Machine-learning estimates, not calculations

wurtzite gallium mononitride (space group P6_3mc, no. 186), (O_i + Te_N) complex
functional: ML-estimated DFT-HSE06
remark: shallow levels aren't counted
transition level (3+/+) above Ev: 0.4 eV